1. BiScO4 in Cmmm, interstitial H: ML-r²SCAN with HSE06 band edges (remark: further charges may be stable) transition level above valence band (+1/0) 1.72 eV
2. glassy 44.9La2O3–55.1BaO (mol%): ML-r²SCAN+rVV10 (remark: a learned potential made the glass) density 5.79 g/cm³
3. layered perovskite strontium pyroniobate in Cmc21, (023) slab, from the bulk band edges: ML-hybrid DFT (HSE06) ionization potential 7.25 eV
4. K0.5Ag0.5NbO3/KTaO3 on SrHfO3(001): an ML model of a dielectric-dependent hybrid + spin-orbit coupling (remark: this method failed a lab check) electron barrier from the first layer into the second 0.58 eV
5. Eu2 Ge1 Na1 O2 W2 in R-3m: ML-r²SCAN+rVV10 formation energy -1.40 eV per atom
6. C8H16N2S4 in P21/c: ML-hybrid DFT (HSE06) estimated band gap 4.32 eV
7. ZnO (000-1)–SrGe interface: ML-r²SCAN with HSE06 band edges (remark: this method failed a lab check) electron barrier -0.01 eV
8. monolayer WSe2 on TiN(100): ML-r²SCAN+rVV10 with HSE06 band edges (remark: this method failed a lab check) electron barrier 0.20 eV